ML-r²SCAN gives HfTi<sub>2</sub>Pd<sub>4</sub>Sb<sub>4</sub> (I-42m) a m<sub>n</sub>* parallel to the (001) plane of 1.5 m_e. ML-r2SCAN+rVV10 gives Ba<sub>3</sub>Pr<sub>2</sub>Te<sub>2</sub>S<sub>4</sub> (R-3m) a m<sub>n</sub>* parallel to the (001) plane of 0.4 m_e.